Surrogate-model predictions

anosovite-type Ta₃N₅ (001) covered by cubic SrHg (100) | ML-estimated r2SCAN+rVV10 (remark: this method failed a lab check: work of separation) | work of interfacial separation: 1.9 J/m²
Imm2 SrSi6N8(110) on F-43m HoNiSb(110) | ML-estimated r2SCAN+rVV10 | work of interfacial separation: 2.3 J/m²
olivine-type BeAl₂O₄ (010) covered by cubic CdSe (110) | ML-estimated r2SCAN+rVV10 | work of interfacial separation: 0.6 J/m²
stannite-type Cu₂CdGeTe₄ (001) covered by tetragonal CdSiAs₂ (101) | ML-estimated r2SCAN+rVV10 | work of interfacial separation: 0.6 J/m²
monoclinic ZrSe₃ (101) covered by cubic GaAs (100) | ML-estimated r2SCAN+rVV10 | work of interfacial separation: 0.9 J/m²
P21/c MoO2(010) on P4/mmm FePt(101) | ML-estimated r2SCAN+rVV10 | work of interfacial separation: 1.4 J/m²
trirutile-type Bi₂MgO₆ (110) covered by MgCu2-type YNi₂ (110) | ML-estimated r2SCAN+rVV10 (remark: this method failed a lab check: work of separation) | work of interfacial separation: 6.9 J/m²
R-3m Sb(01-15) on P63/mmc Ru(0001) | ML-estimated r2SCAN+rVV10 | work of interfacial separation: 2.4 J/m²
cubic Mg₂Si (111) covered by body-centered cubic Nb (100) | ML-estimated r2SCAN+rVV10 (remark: this method failed a lab check: work of separation) | work of interfacial separation: 2.3 J/m²
tetragonal PtS (101) covered by rhombohedral CuInO₂ (01-12) | ML-estimated r2SCAN+rVV10 | work of interfacial separation: 1 J/m²
L12 PaIr₃ (110) covered by orthorhombic VB (111) | ML-estimated r2SCAN+rVV10 | work of interfacial separation: 5 J/m²
hexagonal Nb₃S₄ (10-10) covered by tetragonal Ti₄O₅ (101) | ML-estimated r2SCAN+rVV10 | work of interfacial separation: 2.2 J/m²